Output of a DFT surrogate for materials that may not exist (not calculations)

ML-DFT-r2SCAN run on Ta3O7Br in Cmm2, (001) surface finished: ionization potential (IP) = 7.6 eV
ML-DFT-r2SCAN run on VNbSrO₆ in P3, No. 143 finished: ε(0) = 20
ML-DFT-r2SCAN run on La2BeAlGeP in P63mc, (11-28) surface finished: surface energy σ = 1.1 J/m^2
ML-DFT-r2SCAN run on Na2GeS3 in Cmc21 finished: average linear thermal expansion coefficient at room temperature = 23 ppm/°C
ML-HSE06 with spin–orbit coupling run on InₓGa₁₋ₓP (x = 0.3125)/AlₓGa₁₋ₓAs (x = 0.6875) heterojunction on a (001) In₀.₅₆₂₅Al₀.₄₃₇₅P substrate (remark: this method failed a lab check) finished: valence band offset ΔE_v (positive if lower in the second layer) = 0.0 eV
ML-HSE06 with spin–orbit coupling run on AlP₁₋ₓSbₓ (x = 0.625)/GaSb heterojunction on a (001) GaSb substrate (remark: this method failed a lab check) finished: conduction band offset ΔE_c (positive if lower in the first layer) = 0.1 eV
ML-DFT-r2SCAN run on Al₆Ca₄O₁₂Te in I-43m, No. 217, (100) surface plane finished: ionization potential (IP) = 4.4 eV
ML-r2SCAN+rVV10 run on SnCa₂S₄ in Cmmm, No. 65 finished: isotropic average of the lattice thermal conductivity tensor at room temperature without isotopic disorder (phonon Boltzmann equation, r2SCAN meta-GGA) = 7 W m⁻¹ K⁻¹
ML-HSE06 with spin–orbit coupling run on AlₓGa₁₋ₓN (x = 0.1875)/In₀.₁₂₅Al₀.₃₇₅Ga₀.₅N heterojunction on a (0001) AlN substrate (remark: this method failed a lab check) finished: valence band offset ΔE_v (positive if lower in the second layer) = -0.1 eV
ML-DFT-r2SCAN run on CsCa(N₃)₃·H₂O in P-1, No. 2 (remark: without LO-TO splitting) finished: highest phonon wavenumber at q = 0 (without LO–TO splitting) = 3415 cm^-1
ML-DFT-HSE06 run on amorphous Ge12Se65S23 (remark: a learned potential made the glass) finished: estimated electronic band gap ignoring tail states = 2.5 eV
ML-HSE06 with spin–orbit coupling run on AlₓGa₁₋ₓAs (x = 0.875)/Al₀.₂₅Ga₀.₇₅As₀.₈₁₂₅Sb₀.₁₈₇₅ heterojunction on a (110) InP substrate (remark: this method failed a lab check) finished: conduction band offset ΔE_c (positive if lower in the first layer) = -0.4 eV